Surrogate-model predictions

* C2/m Pt3Si(10-1) on Pm-3m TlCl(100): ML-estimated r2SCAN+rVV10 (remark: this method failed a lab check: work of separation) work of separation 0.59 J/m²
* I4/m Zr5Te4(110) on I4/mmm La2BiO2(101): ML-estimated r2SCAN+rVV10 work of separation 1.01 J/m²
* Cu<sub>2</sub>HgSiTe<sub>4</sub>(110) (I-42m) deposited on As<sub>2</sub>S<sub>3</sub>(010) (P2<sub>1</sub>/c): ML-estimated r2SCAN+rVV10 work of separation 0.35 J/m²
* Ni<sub>3</sub>N(11-21) (P6<sub>3</sub>22) deposited on PbTe(111) (Fm-3m): ML-estimated r2SCAN+rVV10 (remark: this method failed a lab check: work of separation) work of separation 1.34 J/m²
* Fm-3m LiF(100) on Pm-3m ScF3(100): ML-estimated r2SCAN+rVV10 work of separation 0.24 J/m²
* VNi<sub>3</sub>(112) (I4/mmm) deposited on LaCu<sub>2</sub>(0001) (P6/mmm): ML-estimated r2SCAN+rVV10 work of separation 3.65 J/m²
* La<sub>2</sub>BiO<sub>2</sub>(101) (I4/mmm) deposited on RbYS<sub>2</sub>(10-11) (R-3m): ML-estimated r2SCAN+rVV10 (remark: this method failed a lab check: work of separation) work of separation 0.85 J/m²
* YSi(010) (Cmcm) deposited on Cu<sub>2</sub>ZnSiTe<sub>4</sub>(110) (I-42m): ML-estimated r2SCAN+rVV10 (remark: this method failed a lab check: work of separation) work of separation 1.65 J/m²